| formula | functional | remark | formation energy [eV/atom] |
|---|---|---|---|
| amorphous Zr65Sr21W14 oxynitride with 53% N | ML-r2SCAN+rVV10 | a learned potential made the glass | -2.37 |
| nickel-zirconium-nitrogen glass (37 at.% Ni, 26 at.% Zr and 37 at.% N) | ML-DFT (r2SCAN) | a learned potential made the glass | -0.80 |
| germanium-arsenic-selenium glass (38 at.% Ge, 40 at.% As and 22 at.% Se) | ML-r2SCAN+rVV10 | a learned potential made the glass | 0.02 |
| iron-zirconium-boron glass (65 at.% Fe, 7 at.% Zr and 28 at.% B) | ML-DFT (r2SCAN) | a learned potential made the glass | -0.05 |